Predictions of a model fitted to DFT for real and hypothetical materials.

With an ML model of a dielectric-dependent hybrid with spin–orbit coupling, we obtain for a KSbO3/SrTi0.75Hf0.25O3 heterostructure, strained to LaScO3 (001) (remark: this method failed a lab check) a hole barrier from the first layer into the second of -0.36 eV.